ML-r2SCAN+U predicts that BaMnP<sub>2</sub>O<sub>7</sub> (P-1, triclinic) (remark: without LO-TO splitting) has an ω<sub>max</sub>(Γ) of 1190 cm-1. ML-r2SCAN predicts that Ca<sub>2</sub>Si<sub>7</sub>O<sub>16</sub> (Fdd2, orthorhombic) (remark: without LO-TO splitting) has an ω<sub>max</sub>(Γ) of 1201 cm-1. ML-r2SCAN+rVV10 gives ZrGe<sub>2</sub>Se<sub>2</sub>S<sub>2</sub> (P-1, triclinic) (remark: without LO-TO splitting) an ω<sub>max</sub>(Γ) of 335 cm-1. ML-r2SCAN+rVV10 gives Ba<sub>3</sub>RaSe<sub>4</sub> (P-1, triclinic) (remark: without LO-TO splitting) an ω<sub>max</sub>(Γ) of 143 cm-1. ML-r2SCAN gives Ba<sub>2</sub>MgNpC<sub>4</sub> (I4/mmm, tetragonal) (remark: without LO-TO splitting) an ω<sub>max</sub>(Γ) of 1364 cm-1. ML-r2SCAN predicts that La<sub>2</sub>BeSO<sub>3</sub> (P2<sub>1</sub>/c, monoclinic) (remark: without LO-TO splitting) has an ω<sub>max</sub>(Γ) of 875 cm-1. ML-r2SCAN gives SbO<sub>2</sub> (Pna2<sub>1</sub>, orthorhombic) (remark: without LO-TO splitting) an ω<sub>max</sub>(Γ) of 804 cm-1. ML-r2SCAN gives Sr<sub>3</sub>IrO<sub>6</sub> (Pmma, orthorhombic) (remark: without LO-TO splitting) an ω<sub>max</sub>(Γ) of 748 cm-1. ML-r2SCAN predicts that BaSeP (Pbcn) (remark: without LO-TO splitting) has an ω<sub>max</sub>(Γ) of 496 cm-1. ML-r2SCANh predicts that Li<sub>2</sub>Mg<sub>5</sub>B<sub>2</sub>Te<sub>3</sub>Se<sub>6</sub> (P6<sub>3</sub>mc, hexagonal) (remark: without LO-TO splitting) has an ω<sub>max</sub>(Γ) of 686 cm-1. ML-r2SCAN+U gives Cu<sub>2</sub>Ge<sub>3</sub>O<sub>8</sub> (C2/m, monoclinic) (remark: without LO-TO splitting) an ω<sub>max</sub>(Γ) of 739 cm-1. ML-HSE06 gives RbAlO<sub>2</sub> (P1, triclinic) (remark: without LO-TO splitting) an ω<sub>max</sub>(Γ) of 918 cm-1. ML-r2SCAN gives Ba<sub>3</sub>MgO<sub>4</sub> (R3c, rhombohedral) (remark: without LO-TO splitting) an ω<sub>max</sub>(Γ) of 575 cm-1. ML-r2SCAN predicts that Na<sub>2</sub>OsF<sub>7</sub> (C2/m, monoclinic) (remark: without LO-TO splitting) has an ω<sub>max</sub>(Γ) of 679 cm-1. ML-r2SCAN+rVV10 gives RbGdSiS4 (P212121) (remark: without LO-TO splitting) an ω<sub>max</sub>(Γ) of 573 cm-1. ML-r2SCAN+rVV10 predicts that UBa2K3S6 (No. 12) (remark: without LO-TO splitting) has an ω<sub>max</sub>(Γ) of 283 cm-1.